AgIrS2 (space group P6_3/mmc, no. 194) by ML-r²SCAN -> m*_DOS (electrons) 1.07 mₑ